CsDyS4 in P4/nbm, interstitial Zn, in the growth that favours it most; ML-r2SCAN+rVV10 with HSE06 band edges (remark: further charges may be stable); defect formation energy with EF halfway between the VBM and CBM: 2.88 eV
AgAl3As2Te2 in P-4m2, carbon atom occupying an arsenic lattice site, at the defect's most favorable μ limit; ML-r2SCAN+rVV10 with HSE06 band edges (remark: further charges may be stable); defect formation energy with EF halfway between the VBM and CBM: 1.31 eV
Mg6S5Se in C2/m, fluorine atom occupying a sulfur lattice site, at the defect's most favorable μ limit; ML-r2SCAN with HSE06 band edges (remark: further charges may be stable); defect formation energy with EF halfway between the VBM and CBM: 0.17 eV
Rb3NbTe4 in Pnma, Cr on Nb's site, in the growth that favours it most; ML-r2SCAN+rVV10 with HSE06 band edges (remark: further charges may be stable); defect formation energy with EF halfway between the VBM and CBM: 0.56 eV
Cu6NbTe8V in P-42m, molybdenum atom occupying a vanadium lattice site, at the defect's most favorable μ limit; ML-r2SCAN+rVV10 with HSE06 band edges (remark: further charges may be stable); defect formation energy with EF halfway between the VBM and CBM: 0.31 eV
SeTe2 in P63mc, chlorine atom occupying a selenium lattice site, at the defect's most favorable μ limit; ML-r2SCAN+rVV10 with HSE06 band edges (remark: further charges may be stable); defect formation energy with EF halfway between the VBM and CBM: 0.16 eV
CaO (calcium oxide) in Fm-3m, hydrogen at an interstitial site; an ML model of the study of a defect (r2SCAN, against HSE06's band edges, with one trapped carrier's self-interaction removed) (remark: further charges may be stable); defect formation energy E_f (EF at midgap, most favorable chemical potentials): 1.73 eV
Fe2Si3 in Pbcn, cobalt at an interstitial site, at the defect's most favorable μ limit; ML-r2SCAN with HSE06 band edges (remark: further charges may be stable); defect formation energy with EF halfway between the VBM and CBM: 2.62 eV
CaMgCdAs2 in P3m1, N on As's site, in the growth that favours it most; ML-r2SCAN with HSE06 band edges (remark: further charges may be stable); defect formation energy with EF halfway between the VBM and CBM: 1.67 eV
Sb25Se40Ta in R3, aluminum atom occupying an antimony lattice site, at the defect's most favorable μ limit; ML-r2SCAN with HSE06 band edges (remark: further charges may be stable); defect formation energy with EF halfway between the VBM and CBM: 0.45 eV
BeO6Sb2 in Pbcn, hydrogen at an interstitial site; an ML model of the study of a defect (r2SCAN, against HSE06's band edges) (remark: further charges may be stable); defect formation energy E_f (EF at midgap, most favorable chemical potentials): -0.49 eV
Ag2BaS4Sn in I-42m, bromine atom occupying a sulfur lattice site, at the defect's most favorable μ limit; ML-r2SCAN+rVV10 with HSE06 band edges (remark: further charges may be stable); defect formation energy with EF halfway between the VBM and CBM: 1.40 eV
ordered AgIn0.5Al0.5Te2 in I-4, bromine atom occupying a tellurium lattice site, at the defect's most favorable μ limit; ML-r2SCAN+rVV10 with HSE06 band edges (remark: further charges may be stable); defect formation energy with EF halfway between the VBM and CBM: 1.09 eV
Ca2TiO4 in I4/mmm, interstitial Ti, in the growth that favours it most; ML-r2SCAN with HSE06 band edges (remark: further charges may be stable); defect formation energy with EF halfway between the VBM and CBM: -2.72 eV
O20Sn7Ti3 in Cmmm, niobium atom occupying a titanium lattice site, at the defect's most favorable μ limit; ML-r2SCAN with HSE06 band edges (remark: further charges may be stable); defect formation energy with EF halfway between the VBM and CBM: -0.32 eV
Na5SiP3 in P21/c, Mg on Na's site, in the growth that favours it most; ML-r2SCAN+rVV10 with HSE06 band edges (remark: further charges may be stable); defect formation energy with EF halfway between the VBM and CBM: 0.53 eV
ZnAs2O4 in P21/c, Ru on As's site; an ML model of the study of a defect (r2SCAN+rVV10, against HSE06's band edges) (remark: further charges may be stable); defect formation energy E_f (EF at midgap, most favorable chemical potentials): 2.88 eV
BaMgO2 in P3121, Bi on Mg's site, in the growth that favours it most; ML-r2SCAN with HSE06 band edges (remark: further charges may be stable); defect formation energy with EF halfway between the VBM and CBM: 0.79 eV
cuspidine-type F2O7Si2Sr4, fluorine-site vacancy, at the defect's most favorable μ limit; ML-r2SCAN with HSE06 band edges (remark: further charges may be stable); defect formation energy with EF halfway between the VBM and CBM: -0.18 eV
ordered CdGe0.5Si0.5As2 in I-4, lithium at an interstitial site, at the defect's most favorable μ limit; ML-r2SCAN+rVV10 with HSE06 band edges (remark: further charges may be stable); defect formation energy with EF halfway between the VBM and CBM: 0.52 eV
In4SnSe4 in I-4, interstitial H; an ML model of the study of a defect (r2SCAN+rVV10, against HSE06's band edges) (remark: further charges may be stable); defect formation energy E_f (EF at midgap, most favorable chemical potentials): 1.14 eV
NiPSc in F-43m, scandium-site vacancy, at the defect's most favorable μ limit; ML-r2SCAN with HSE06 band edges (remark: further charges may be stable); defect formation energy with EF halfway between the VBM and CBM: 1.62 eV
C2CaO6Ra in P21/m, chlorine atom occupying an oxygen lattice site, at the defect's most favorable μ limit; ML-r2SCAN with HSE06 band edges (remark: further charges may be stable); defect formation energy with EF halfway between the VBM and CBM: 3.19 eV
Lu2O11Ti4 in C2/c, zirconium atom occupying a lutetium lattice site, at the defect's most favorable μ limit; ML-r2SCAN with HSE06 band edges (remark: further charges may be stable); defect formation energy with EF halfway between the VBM and CBM: -1.34 eV
BaSi2O5 in C2/c, K on Ba's site, in the growth that favours it most; ML-r2SCAN with HSE06 band edges (remark: further charges may be stable); defect formation energy with EF halfway between the VBM and CBM: 0.00 eV
Ca2(Se2O5)(SeO3) in P-1, S on O's site, in the growth that favours it most; ML-r2SCAN with HSE06 band edges (remark: further charges may be stable); defect formation energy with EF halfway between the VBM and CBM: 4.41 eV
ordered Mg0.5Zn0.5S in Pmc21, hydrogen at an interstitial site, at the defect's most favorable μ limit; ML-r2SCAN with HSE06 band edges (remark: further charges may be stable); defect formation energy with EF halfway between the VBM and CBM: 1.85 eV
O7Pd2Y2 in Fd-3m, terbium atom occupying an yttrium lattice site; an ML model of the study of a defect (r2SCAN+rVV10, against HSE06's band edges, with one trapped carrier's self-interaction removed) (remark: further charges may be stable); defect formation energy E_f (EF at midgap, most favorable chemical potentials): 0.06 eV
AlO5ScTi in R-3, hydrogen atom occupying an oxygen lattice site, at the defect's most favorable μ limit; ML-r2SCAN with HSE06 band edges (remark: further charges may be stable); defect formation energy with EF halfway between the VBM and CBM: 0.08 eV
TbPO4 in I41/amd, Mg on Tb's site, in the growth that favours it most; ML-r2SCAN with HSE06 band edges (remark: further charges may be stable); defect formation energy with EF halfway between the VBM and CBM: -0.51 eV
Ag3S4Sb in Pmn21, sulfur-on-antimony antisite, at the defect's most favorable μ limit; ML-r2SCAN with HSE06 band edges (remark: further charges may be stable); defect formation energy with EF halfway between the VBM and CBM: 1.62 eV
CuGeSe7Y3 in P63, zirconium atom occupying an yttrium lattice site, at the defect's most favorable μ limit; ML-r2SCAN with HSE06 band edges (remark: further charges may be stable); defect formation energy with EF halfway between the VBM and CBM: 0.89 eV